Machine-learning estimates, not calculations

With surrogate r2SCAN+rVV10, we obtain for P6/mmm HfB2(10-11) on Fm-3m ThN(110) a work of separation of 2.48 J/m².
Calculations on Fm$\bar{3}$m PbSe (110)/R$\bar{3}$m KLaS$_{2}$ (10$\bar{1}$4) with surrogate r2SCAN+rVV10 yield a work of separation of 0.53 J/m².
With surrogate r2SCAN+rVV10, we obtain for the HfO$_{2}$ ($\bar{1}$11) (baddeleyite type)–La (001) interface (remark: this method failed a lab check: a work of adhesion's change between two substrates) a work of separation of 1.55 J/m².
With surrogate r2SCAN+rVV10, we obtain for Pnma SrZrO$_{3}$ (001)/Fd$\bar{3}$m MgAl$_{2}$O$_{4}$ (110) a work of separation of 2.7 J/m².
Calculations on C2/m CuAl (11$\bar{2}$)/Cmcm VB (111) with surrogate r2SCAN+rVV10 yield a work of separation of 3.24 J/m².
With surrogate r2SCAN+rVV10, we obtain for the rock salt-type MgO (110)–CuAu (101) interface (remark: this method failed a lab check: a work of adhesion's change between two substrates) a work of separation of 1.54 J/m².
Calculations on P63/mmc BaAgSb(0001) on I4/mcm TlInTe2(100) with surrogate r2SCAN+rVV10 yield a work of separation of 0.55 J/m².
With surrogate r2SCAN+rVV10, we obtain for Fm$\bar{3}$m HfN (100)/P$\bar{6}$m2 MoC (10$\bar{1}$0) a work of separation of 3.65 J/m².
With surrogate r2SCAN+rVV10, we obtain for Pnma Ni$_{2}$Si (100)/P4$_{2}$/mnm TaO$_{2}$ (110) a work of separation of 1.99 J/m².
With surrogate r2SCAN+rVV10, we obtain for P4/nmm ThOS (001)/R$\bar{3}$m RbLuS$_{2}$ (0001) a work of separation of 0.28 J/m².
Calculations on F-43m BN(110) on P21/c LaTaO4(001) with surrogate r2SCAN+rVV10 yield a work of separation of 0.73 J/m².
With surrogate r2SCAN+rVV10, we obtain for the Al-terminated 211 MAX-type Ta$_{2}$AlC (0001)–Pt (001) interface (remark: this method has passed no lab check, and failed one on pairs that react) a work of separation of 5.81 J/m².